ML-r2SCAN gives Zr3Sc on amorphous SiO2 (remark: a learned potential made the glass; this method failed a lab check) an effective workfunction Φ_eff of 3.52 eV.
ML-RPBE gives the (001) surface of TiV4Mo3 (Pmmm) a RPBE adsorption energy of H of -0.88 eV.
ML-r2SCAN and HSE06 predicts that Ba24Nb15O64Sb (R3m) has a static dielectric constant κ of 24.0.
ML-r2SCAN predicts that Mg15Ti2O14NF4 (P-3m1) has a Drude plasma energy ħΩ_p of 1.54 eV.
ML-r2SCAN+rVV10 gives Mo(110) on Pb-ended PbTiO3(100) (tetragonal perovskite structure) (remark: this method failed a lab check) a work of separation of 1.28 J/m^2.
ML-r2SCAN gives Cu4GeIn(111) (F-43m) a work function Φ of 4.53 eV.
ML-r2SCAN predicts that B6Ti2V(11-21) (P6/mmm) has a r2SCAN-calculated hydrogen adsorption energy ΔE_H of -0.85 eV.
ML-r2SCAN+rVV10 predicts that tin selenide(111) (Pmn21) (from the bulk band edges) has an ionization potential of 4.68 eV.
ML-r2SCAN+U+rVV10 predicts that Ba3Cr4O32P8Sr(010) (C2/m) has an ionization potential of 6.70 eV.
ML-r2SCAN+rVV10 gives a neutral Se vacancy defect (Vac_{Se}) in ordered ZrS0.25Se0.75 (P63mc) (under selenium-rich conditions) an E_form of 4.11 eV.
ML-r2SCAN+rVV10 gives Pd(111) on top of Li3PO4(110) (remark: this method failed a lab check) a work of separation of 0.66 J/m^2.
ML-r2SCAN predicts that Sn2N (P21212) has an estimated energy gap of 0.00 eV.
ML-r2SCAN+rVV10 gives Cl6In3NaTl2 (C2/m) an effective mass of electrons of 0.43 m₀.
ML-r2SCAN+D3 predicts that S50Ge33Si17 glass (remark: a learned potential made the glass) has an estimated band gap Eg excluding band-tail states of 1.82 eV.
ML-r2SCAN+rVV10 gives La(001) on top of PdCoO2(01−12) (remark: this method failed a lab check) a work of separation of 3.92 J/m^2.
ML-r2SCAN gives LaS3Sm (P21/m) a G of 36.3 GPa.
ML-r2SCAN predicts that a ZrNi contact on BAs(001) has an interfacial energy of 0.12 J/m^2.
ML-r2SCAN gives Sb as a dilute alloying solute in zirconium (P6/mmm) a dissolution energy from the elemental solute of -1.50 eV.
ML-RPBE predicts that Al2CZr3(110) (P4132) has a *CO adsorption energy ΔE from RPBE of -2.12 eV.
ML-r2SCAN with HSE06 band edges predicts that ScRh3 on AlGaSb2(001) (remark: this method failed a lab check) has an n-type Schottky barrier height of 0.45 eV.
ML-r2SCAN, quasi-harmonic to first order predicts that BaHf2Mg2O7 (Pnma) has a mean linear thermal expansion coefficient at 300 K from r2SCAN of 9.1 ppm/K.
ML-HSE06 gives F replacing O (F_{O}) in barium tungstate (I41/a) (remark: further charges may be stable) a (+/0) charge transition level above the VBM of 4.34 eV.
ML-r2SCAN predicts that B10FeLa2 (Pbam) has a mean linear CTE at 300 K of 5.9 ppm/K.
ML-HSE06 predicts that C12H12N2O7 (P21212) has an estimated energy gap of 3.80 eV.
ML-r2SCAN+rVV10 with HSE06 band edges predicts that Ir(001) on top of BaF2(111) has an n-type Schottky barrier height of 4.16 eV.
ML-r2SCAN predicts that SrMg2Cl14 (P2/m) (at 300 K) has an isotopically pure κph of 0.70 W/mK.
ML-r2SCAN predicts that Co2GaZn (I4/mmm) has a G of 83 GPa.
ML-r2SCAN+rVV10 with HSE06 band edges gives the face-centered cubic Pt(111)/cubic CrN(100) interface (remark: this method failed a lab check) an n-type Schottky barrier height of 0.51 eV.
ML-r2SCAN with HSE06 band edges predicts that F on O's site in BiVO4 (Pbcn) (remark: further charges may be stable) has a (+/0) charge transition level above the VBM of 2.52 eV.
ML-r2SCAN+rVV10 gives zirconium tritelluride(10-1) (P21/m) a work function Φ of 4.80 eV.
ML-r2SCAN with HSE06 band edges predicts that SrVO3 on β-Ga2O3(-201) (remark: this method failed a lab check) has an n-type Schottky barrier height of 0.49 eV.
ML-r2SCAN+U gives FeO6Si2V (Pna21) an estimated energy gap of 1.96 eV.